Neural-network predictions for known or invented materials (not simulated directly)

Crystal & Space group & System & Theory & Remark & Result \\
\hline
triclinic Na$_7$Ag$_{32}$AuF$_{40}$ & P1, no. 1 & - & ML-HSE06 hybrid DFT & - & estimated VBM–CBM gap 1.39 eV \\
Sr4CuAg3 & Pmm2 & - & ML-r2SCAN meta-GGA & - & ΔH$_f$ -0.20 eV atom⁻¹ \\
Sc$_2$S$_3$(001) grown on MnTe(0001) & - & - & ML-r2SCAN+rVV10 with HSE06 band edges & - & E$_v$(Sc$_2$S$_3$) - E$_v$(MnTe) -0.62 eV \\
triclinic C$_{12}$H$_8$ClAgN$_2$ & P$\bar{1}$, no. 2 & - & ML-r2SCAN+rVV10 & - & effective mass of holes 5.9 m_0 \\
monoclinic Ba$_5$Ni$_2$Ge$_7$ & C2/m, no. 12 & - & ML-HSE06 hybrid DFT & - & estimated VBM–CBM gap 0.00 eV \\
amorphous Ni65B19Si16 oxynitride with 58% N & - & - & ML-r2SCAN with HSE06's shift & a learned potential made the glass; this method failed a lab check & estimated band gap energy by the Tauc method 3.12 eV \\
film of LaIr$_5$ on GaAs(110) & - & - & ML-r2SCAN meta-GGA & - & interfacial energy σ -0.45 J/m^2 \\
a-Sb$_{42}$S$_{32}$As$_{26}$ & - & - & ML-r2SCAN+rVV10 & a learned potential made the glass & Young modulus 25.3 GPa \\
triclinic C$_5$H$_{10}$BrN$_3$O & P$\bar{1}$, no. 2 & vacant O site (VO), in the growth environment that most promotes this defect & ML-r2SCAN with HSE06 band edges & further charges may be stable & formation energy ΔE$_f$ with the Fermi level at the center of the bandgap 0.95 eV \\
amorphous Ge29Se41S30 & - & - & ML-r2SCAN meta-GGA & a learned potential made the glass & static dielectric constant 6.70 \\
a-Nb$_{0.71}$Ta$_{0.29}$O$_{2.5}$ & - & - & ML-r2SCAN meta-GGA & a learned potential made the glass & static dielectric constant 22.7 \\
orthorhombic CuBe$_2$BS$_4$ & Pmc2$_1$, no. 26 & - & ML-r2SCANh & - & ε$_s$ 7.5 \\